Surrogate-model predictions

| compound | method | remark | work of separation [J/m²] |
|---|---|---|---|
| Li(110) on C49-structured TiSi₂(001) | ML-r²SCAN+rVV10 | this method failed a lab check | 1.91 |